Machine-learning estimates, not calculations

We ran ML-predicted r2SCAN on chromium interstitial migration in rhombohedral yttrium oxyfluoride (q=+1) and found that its migration barrier is 1.48 eV. We ran ML-HSE06 on vacancy-mediated carbon diffusion on the oxygen sublattice in tetragonal zirconia (q=0) and found that its migration barrier is 1.53 eV. When a titanium substitutional on gallium adjacent to a nitrogen interstitial defect in β-gallium oxide (C2/m) is calculated with estimated HSE06 (remark: shallow levels aren't counted), the transition level above valence band (+2/+1) is 1.86 eV. When an yttrium substitutional on silicon adjacent to a cobalt interstitial defect in sinoite (disilicon dinitride oxide) is calculated with ML-HSE06, the binding energy (positive if they attract) (Y_Si(-1) + Co_i(+1) → Y_Si–Co_i(0)) is 1.28 eV.